Estimates for ideal, clean interfaces

estimated r²SCAN+rVV10 run on cubic SiC2N4(100)/monoclinic CuNbO3(110) stack finished: interfacial work of separation = 2.08 J/m^2
estimated r²SCAN+rVV10 run on C15 YNi2(110)/cubic LaMg(110) stack finished: interfacial work of separation = 2.86 J/m^2
estimated r²SCAN+rVV10 run on Pm-3m NiAl(110) on P-3m1 La2O2S(0001) (remark: this method failed a lab check: work of separation) finished: interfacial work of separation = 0.97 J/m^2
estimated r²SCAN+rVV10 run on B2 TbMg(100)/hexagonal cobalt(0001) stack finished: interfacial work of separation = 3.3 J/m^2
estimated r²SCAN+rVV10 run on C2/m CuAl(11-2) on Im-3m Na(100) finished: interfacial work of separation = 1.15 J/m^2
estimated r²SCAN+rVV10 run on cubic MgPd(110)/monoclinic lanthanum tantalate (001) stack (remark: this method failed a lab check: work of separation) finished: interfacial work of separation = 1.15 J/m^2
estimated r²SCAN+rVV10 run on cubic SrHg(100)/cubic hafnium nitride (100) stack finished: interfacial work of separation = 1.45 J/m^2
estimated r²SCAN+rVV10 run on orthorhombic platinum silicide (011)/tetragonal tantalum arsenide (001) stack finished: interfacial work of separation = 3.76 J/m^2
estimated r²SCAN+rVV10 run on cubic Cu3Au(100)/tetragonal molybdenum disilicide (110) stack finished: interfacial work of separation = 3.54 J/m^2
estimated r²SCAN+rVV10 run on tetragonal AlInAs2(112) [zincblende (110)]/hexagonal molybdenum diselenide (0001) stack finished: interfacial work of separation = 0.26 J/m^2
estimated r²SCAN+rVV10 run on hexagonal carbon(0001)/rhombohedral Bi2Te2Se(0001) stack (remark: this method failed a lab check: work of separation) finished: interfacial work of separation = 0.27 J/m^2
estimated r²SCAN+rVV10 run on cubic Laves phase PrPt2(110)/orthorhombic Ag5SbS4(010) stack (remark: this method failed a lab check: work of separation) finished: interfacial work of separation = 2.1 J/m^2
estimated r²SCAN+rVV10 run on hexagonal hafnium(10-10)/tetragonal calcium molybdate (101) stack (remark: this method failed a lab check: work of separation) finished: interfacial work of separation = 1.84 J/m^2
estimated r²SCAN+rVV10 run on trigonal tantalum hemicarbide (01-11)/fcc rhodium(110) stack finished: interfacial work of separation = 4.66 J/m^2
estimated r²SCAN+rVV10 run on orthorhombic V3B4(112)/titanium disilicide (010) [Fddd] stack finished: interfacial work of separation = 3.55 J/m^2
estimated r²SCAN+rVV10 run on tetragonal MnIr(101)/monoclinic alumina(100) stack (remark: this method failed a lab check: work of separation) finished: interfacial work of separation = 1.02 J/m^2